Machine-learning estimates for possibly hypothetical materials (not calculations):

1L-Bi2Te3 in contact with Ta2Se
functional: ML-r2SCAN+rVV10 with HSE06 band edges
remark: this method failed a lab check
n-type SBH: -0.73 eV

AgZn3Mg3 in P4/mmm
functional: ML-HSEsol
remark: without LO-TO splitting
top zone-centre optical mode: 275 cm⁻¹